Surrogate-model predictions

According to ML-estimated r²SCAN+rVV10, the tetragonal Nb5Se4(100)/cubic Li2S(111) interface (remark: this method failed a lab check: work of separation) has a separation work of 0.2 J m-2. According to ML-estimated r²SCAN+rVV10, the body-centered cubic V(111)/t-ZrO2(101) interface (remark: this method failed a lab check: work of separation) has a separation work of 2.4 J m-2. At the ML-estimated r²SCAN+rVV10 level, the 3C-Ag(110)/cubic ScPt3(111) interface shows a separation work of 2.5 J m-2. At the ML-estimated r²SCAN+rVV10 level, Fd-3m C(110) on Pm-3m BaSnO3(100) shows a separation work of 1.6 J m-2.